formula	symmetry	case	method	result
Rb3AgCr2O8	P-3m1	-	ML-r²SCAN	hole mass (along c) 15.3 m_e
InSc	Fd-3m, cubic	-	ML-r²SCAN	daylight through a 10 nm film 24.6 %
Hf₆Mn₂NiRh₆W	P1, triclinic	-	ML-r²SCAN	absorption of a small sphere in water (700 to 1350 nm) 4.45 μm²/μm³
Ba₃Sr₄(BO₃)₃F₅	P6₃mc, hexagonal	-	ML-r²SCAN	ionic permittivity 7.7
Ca₆TiCu₂Pd₃Pt₂	Cmmm, orthorhombic	-	ML-r²SCAN	formation energy with spin-orbit coupling -0.59 eV/atom
YCuIn	I4mm	-	ML-r²SCAN	elastic constant (C13) 60 GPa
Bi₃InTa₁₂O₃₆	Cm, monoclinic	at a temperature of 300 K	ML-r²SCAN	frequency below which heat is carried (50%) 60.3 cm-1
SrCa₂InP	P4/mmm, tetragonal	-	ML-r2SCAN+rVV10	resistivity times mean free path 36.4 ×10⁻¹⁶ Ω m²
RbNiTaS₄	P4₂/mnm, tetragonal	-	ML-r2SCAN+rVV10 and r2SCAN	mean longitudinal polar phonon 20.7 meV
Y₂ScMoN₄	P6₃mc, hexagonal	-	ML-r²SCAN	universal anisotropy index 0.037
SrLa₃Ga₉Au	R-3m, rhombohedral	-	ML-r²SCAN	bulk over shear modulus 1.59
ThTiSn₂NbN₇	Cmm2, orthorhombic	-	ML-HSE06	volume 12.8 Å³ per atom
Sn₂TeBr₂	R-3m, rhombohedral	-	ML-r2SCAN+SOC	conduction spin splitting 0.0 meV
BaLa₃Cu	Pm-3m, cubic	-	ML-r²SCAN	transverse sound speed 1.48 km/s
Si₃Ge(112) (P-4m2) [diamond structure (110)]/BaTiO₃(11-20) (R3m)	-	-	ML-r2SCAN+rVV10 with HSE06 band edges	conduction offset (film less substrate) 0.61 eV
Y₃CS₂	Immm, orthorhombic	-	ML-r²SCAN	interband ε2 (1.25 eV) 0.432